Machine-learning estimates, not calculations

ML-predicted HSE06 gives the nearest-neighbour configuration of Si substituting for O and one Cr atom in an interstitial position in wurtzite ZnO in P63mc an energy gain upon Si_O(0) + Cr_i(0) → Si_O–Cr_i(0) of 0.86 eV.
ML-HSE06 predicts that a Ge_Zr substitution next to magnesium in place of one zirconium atom in Hf0.5Zr0.5O2 in hafnia's polar orthorhombic form, with Hf and Zr in alternate (001) planes (remark: shallow levels aren't counted) has a position of the 0/-2 level above the VBM of 1.4 eV.
ML-predicted HSE06 gives silver on the silicon site next to tellurium replacing a silicon atom in diamond cubic Si in Fd-3m (remark: shallow levels aren't counted) a ε(+2/+1) measured down from the conduction band edge of 1.11 eV.
surrogate HSE06 predicts that one W atom in place of a host Al atom with interstitial Na as its nearest neighbour in theta-Al2O3 in C2/m has a binding energy (positive if they attract) (Fermi level at the conduction band's bottom) of 1.48 eV.
surrogate HSE06 predicts that a vacancy left by a missing Si atom with Ge substituting for Si as its nearest neighbour in 3C-SiC has a binding energy (positive if they attract) (Ge_Si(0) + v_Si(0) → Ge_Si–v_Si(0)) of -0.03 eV.
estimated HSE06 predicts that a complex of Zr on the B site and a C interstitial in hexagonal BN (remark: shallow levels aren't counted) has a +1/0 thermodynamic level (from VBM) of 2.58 eV.
ML-estimated HSE06 predicts that the +1 state of mobile interstitial Ga in WSe2 in P63/mmc (bulk 2H) has a hopping barrier for long-range diffusion of 1.34 eV.
ML-estimated HSE06 predicts that a titanium atom occupying a magnesium site paired with a Cr_i interstitial in rock-salt MgO has a pair binding energy at total charge 0 of 0.85 eV.